Machine-learning estimates, not calculations

| Crystal | Space group | System | Functional | Result |
|---|---|---|---|---|
| sapphire (Al2O3) | - | Sn atom occupying an Al site beside Li on the Al site | ML-HSE06 | neutral complex dissociation energy 5.56 eV |
| baddeleyite-type HfO2 | - | B_Hf-B_Hf complex | ML-estimated HSE06 | binding energy (positive if they attract) (B_Hf(+1) + B_Hf(+1) → B_Hf–B_Hf(+2)) 2.11 eV |
| wurtzite GaN | - | 1NN complex of the Si_Ga substitutional defect with Re on the Ga sublattice | ML-estimated HSE06 | charge-conserving binding energy for Re_Ga(+1) + Si_Ga(+1) → Re_Ga–Si_Ga(+2) -0.37 eV |
| silicon | - | Pt_Si-Cu_i pair | ML-HSE06 | binding energy associated with Pt_Si(0) + Cu_i(+1) → Pt_Si–Cu_i(+1) 0.49 eV |
| 4H-SiC | P63mc | interstitial F next to interstitial N | ML-predicted HSE06 | binding energy (positive if they attract) (F_i(-1) + N_i(-1) → F_i–N_i(-2)) 0.45 eV |
| Hf0.5Zr0.5O2 in hafnia's polar orthorhombic form, with Hf and Zr in alternate (001) planes | - | nearest-neighbour pair of the Ag-on-Zr substitution and Ba substituting for Zr | ML-estimated HSE06 | binding energy (positive if they attract) (Fermi level at mid-gap) -0.48 eV |
| monoclinic ZrO2 | - | substitutional Sn on the Zr site as a nearest neighbour of one Mo atom in place of a host Zr atom | ML-estimated HSE06 | binding energy for E_F pinned at mid-gap 0.22 eV |
| α-quartz SiO2 | - | extra, interstitial copper atom paired with an extra, interstitial lithium atom | estimated HSE06 | neutral-state association energy 4.14 eV |
| hexagonal GeO2 | - | one Ga atom in place of a host Ge atom directly beside the Zr-on-Ge substitution | estimated HSE06 | binding energy associated with Ga_Ge(0) + Zr_Ge(0) → Ga_Ge–Zr_Ge(0) 0.34 eV |
| β-Ga2O3 | - | F_i defect directly beside the H interstitial | ML-estimated HSE06 | E_B (neutral) 3.77 eV |
| zinc-blende GaAs | - | La_Ga substitution beside Be at a Ga site | surrogate HSE06 | binding energy (positive if they attract) (Be_Ga(-1) + La_Ga(0) → Be_Ga–La_Ga(-1)) 0.21 eV |
| wurtzite AlN | P63mc | W_Al-Zr_Al pair | estimated HSE06 | binding energy (positive if they attract) (W_Al(-1) + Zr_Al(-1) → W_Al–Zr_Al(-2)) 1.31 eV |